# ML estimates for materials that may not exist (not first-principles results)

Calculations on MgZn₄Bi [F4̄3m] with ML-r2SCAN meta-GGA yield a predicted energy band gap of 0.00 eV.